formula	symmetry	functional	compression modulus [GPa]
Cr2 Ga8 Mn2 Sc1 Ti10	No. 25	ML-r2SCAN	107